| Crystal | Space group | Case | Method | Remark | Result |
|---|---|---|---|---|---|
| glassy Te39Ge23Se17As14Si7 | - | - | ML-r2SCAN+D3 | a learned potential made the glass | estimated bandgap without tail states 1.15 eV |
| AgMg2O4B (100) surface | No. 14 | - | ML-DFT (r2SCAN) | - | ionisation energy 5.35 eV |
| IrBi2 | P21/c | (001) surface | ML-r2SCAN+rVV10 | - | vacuum work function 4.38 eV |
| Mg-doped Ag at 700 K | - | - | ML-DFT (r2SCAN) | - | grain-boundary segregation free energy ΔG_seg -0.13 eV |
| At4IrRh | No. 166 | - | ML-r2SCAN+rVV10 | - | CBM effective mass 0.49 m_0 |
| melt-quenched amorphous Zr49Cu21Ni20Ta10 | - | - | ML-DFT (r2SCAN) | a learned potential made the glass | density 8.28 g cm⁻³ |
| Ag(111) on YTaO4(010) (M′-fergusonite structure) | - | - | ML-r2SCAN+rVV10 | this method failed a lab check | W_sep 0.52 J m-2 |
| HgPt8K3 | No. 71 | - | ML-DFT (r2SCAN) | - | heat of formation -0.21 eV atom⁻¹ |
| Y2AcAsP2O12 | No. 14 | - | ML-DFT (r2SCAN) | - | ε_inf 3.14 |
| Al4Sr3Te8Se | No. 221 | - | ML-r2SCAN and r2SCAN+rVV10 | - | low-frequency dielectric constant 13.8 |
| AlGaBaTe4 | No. 125 | Si_Ga | ML-hybrid DFT (HSE06) | further charges may be stable | charge-state transition level (+/0) referenced to the VBM 1.61 eV |
| CsKUCl6 | P-31c | - | ML-r2SCAN+U+rVV10 | without LO-TO splitting | highest-frequency Γ mode without LO–TO splitting 295 cm⁻¹ |
| glassy SiO2-SrO-Y2O3 (31.9 mol% SrO and 9.9 mol% Y2O3, balance SiO2) | - | - | ML-r2SCAN with HSE06's shift | a learned potential made the glass; this method failed a lab check | estimated band gap energy by the Tauc method 6.25 eV |
| AlGaSr2Se5 | No. 36 | - | ML-DFT (r2SCAN) | - | modulus of elasticity in shear 22.1 GPa |
| C10H18BaO5 | No. 2 | - | ML-r2SCAN+rVV10 | - | effective mass of a hole (m*h) 11.7 m_0 |
| glassy Si0.92Zr0.08OxNy (N/(N+O) = 0.15) | - | - | ML-r2SCAN with HSE06's shift | a learned potential made the glass; this method failed a lab check | estimated band gap energy by the Tauc method 4.98 eV |
| niobium diarsenide (201) surface | No. 65 | - | an ML model of the study of adsorption in HSE06 (starting from r2SCAN's structures) | - | E_ads of H2O (HSE06) -0.52 eV |
| TiAl2Sr2O7 | No. 113 | - | ML-DFT (r2SCAN) | - | incompressibility 96 GPa |
| Sc2TiAl3 | R-3m | - | ML-DFT-PBEsol | - | heat of formation -0.43 eV atom⁻¹ |
| HfAg4Te4 | No. 215 | - | ML-DFT (r2SCAN) | - | low-frequency dielectric constant 8.1 |
| In0.25Ga0.75As0.125P0.875/GaAs0.125P0.875 on GaAs0.5P0.5(001) | - | - | ML-HSE06 + SOC | this method failed a lab check | CBO (GaAs0.125P0.875 relative to In0.25Ga0.75As0.125P0.875) -0.13 eV |
| Mn7HfAg4Ga4 | P-43m | neutral Ga vacancy, Ga-rich | ML-DFT (r2SCAN) | - | E_f 1.73 eV |
| amorphous Zr88W8Sc4 oxynitride with 33% N | - | - | ML-DFT (r2SCAN) | a learned potential made the glass | dielectric constant κ (static) 27.3 |
| magnesium metaphosphate | No. 193 | - | ML-DFT (r2SCAN) | - | CBM effective mass 0.52 m_0 |
| Nb2GaC | P63/mmc | - | ML-DFT (r2SCAN) | - | Drude plasma frequency 4.59 eV |
| Sc7Ta2 (111) surface | No. 69 | - | ML-DFT (r2SCAN) | - | specific surface energy 1.42 J m-2 |
| Ni2Cd3ZnO6 | No. 2 | temperature: 300 | ML-r2SCAN+rVV10 | - | mean κ_lat at 300 K with no phonon–isotope scattering (r2SCAN phonon BTE) 5.0 W m⁻¹ K⁻¹ |
| TiGa3/GaAs(001) contact | - | - | ML-DFT (r2SCAN) | - | interfacial energy 0.98 J m-2 |
| CaYCuPd4 | R3m | - | ML-DFT (r2SCAN) | - | heat of formation -0.65 eV atom⁻¹ |
| V2Ti2GeN12 | No. 2 | - | ML-r2SCAN+U | - | estimated bandgap energy 0.37 eV |
| SnZr4Pt5S20 | No. 12 | - | ML-r2SCAN+rVV10 | - | modulus of elasticity in shear 21.9 GPa |
| P4N4F8 | P21/c | - | ML-r2SCAN+rVV10, averaged at 300 K | - | direction-averaged hole mass 6.5 m_0 |